{"formula": "SrMn5O7", "sg": "Cmcm", "xc": "ML-DFT-HSE06", "predicted band gap [eV]": 1.24}
{"formula": "Rb2TiSeS2", "sg": "Cmcm", "case": "(110) surface", "xc": "ML-r2SCAN+rVV10", "ionization potential [eV]": 4.26}
{"formula": "Ru(10-10) [P63/mmc] with a Mg(10-10) [P63/mmc] overlayer, fit 4", "xc": "ML-r2SCAN+rVV10", "remark": "this method failed a lab check", "work of separation [J/m²]": 3.31}
{"formula": "TaTiCoO6", "sg": "P42nm", "xc": "ML-r2SCAN+D4", "bulk modulus [GPa]": 250}
{"formula": "amorphous Zn0.6Ti0.4O1.02N0.25 on GaN", "xc": "ML-r2SCAN with hybrid band edges", "remark": "a learned potential made the glass; this method failed a lab check", "electron barrier [eV]": 0.63}
{"formula": "BaMoO3(100) [Pm-3m] with a V3Sb(100) [Pm-3n] overlayer", "xc": "ML-r2SCAN+rVV10", "remark": "this method failed a lab check", "work of separation [J/m²]": 3.15}
{"formula": "OsNiO4", "sg": "I41md", "xc": "ML-r2SCAN+U", "bulk modulus [GPa]": 203}
{"formula": "Fe12Ho2P7", "sg": "P-6", "case": "neutral holmium vacancy (VHo), Ho-rich", "xc": "ML-DFT-r2SCAN", "formation energy [eV]": 3.60}
{"formula": "RuMnBa2O6", "sg": "I4/mmm", "xc": "ML-DFT-HSE06", "predicted band gap [eV]": 0.93}
{"formula": "MnZn4Ge3As8", "sg": "I-42d", "xc": "ML-r2SCAN+rVV10, without spin-orbit coupling, averaged at 300 K, over all directions", "mean hole mass [mₑ]": 0.53}
{"formula": "C2H10CdCl4N2", "sg": "P21/c", "case": "(001) surface, from the bulk band edges", "xc": "ML-r2SCAN+rVV10", "ionization potential [eV]": 7.34}
{"formula": "NiSr", "sg": "P63/mmc", "case": "(0001) slab", "xc": "ML-DFT-PBEsol", "work function [eV]": 2.86}
{"formula": "WSi2(110)/1L-WSe2", "xc": "ML-r2SCAN+rVV10", "unrelaxed work of separation [J/m²]": 0.67}
{"formula": "BeSiN2(010) [Pna21] with a CsPbCl3(100) [Pm-3m] overlayer", "xc": "ML-r2SCAN+rVV10", "remark": "this method failed a lab check", "work of separation [J/m²]": 0.91}
{"formula": "PtPd2Sc8", "sg": "I4mm", "xc": "ML-DFT-r2SCAN", "bulk modulus [GPa]": 81}
{"formula": "Pb2ZrTiO6(110) [I4mm] [perovskite (100)]/WSe2(0001) [P63/mmc] stack", "xc": "ML-r2SCAN+rVV10 with HSE06 band edges", "valence offset (film less substrate) [eV]": -0.54}
{"formula": "TiC6", "sg": "R-3m", "case": "(0001) slab", "xc": "ML-DFT-r2SCAN", "surface energy [J/m2]": 0.40}
{"formula": "Ba3Nb2O8(01-12) [R-3m]/CaMg2N2(10-11) [P-3m1] stack, fit 2", "xc": "ML-r2SCAN+rVV10 with HSE06 band edges", "valence offset (film less substrate) [eV]": -3.58}
{"formula": "TbReO5", "sg": "I-4", "xc": "ML-PBE0", "static dielectric constant": 8.4}
{"formula": "LiSiRu6", "sg": "Cmce", "xc": "ML-DFT-r2SCAN", "shear modulus [GPa]": 112}
{"formula": "SnS(100) [Pnma]/CaS(100) [Fm-3m] stack", "xc": "ML-r2SCAN+rVV10 with HSE06 band edges", "valence offset (film less substrate) [eV]": 1.11}
{"formula": "film of HfGe2(010) [Cmcm] on Li3Sb(110) [Fm-3m], fit 2", "xc": "ML-r2SCAN+rVV10 with HSE06 band edges", "remark": "this method failed a lab check", "electron barrier [eV]": 0.51}
{"formula": "InxAl1−xAs (x = 0.875)/CdSe interface on GaSb(001)", "xc": "ML-HSE06 + spin-orbit coupling", "remark": "this method failed a lab check", "hole barrier from the first layer into the second [eV]": 0.76}
{"formula": "Sn (tin)", "sg": "I41/amd", "case": "single titanium impurity atom", "xc": "ML-DFT-r2SCAN", "heat of solution from its element [eV]": 0.63}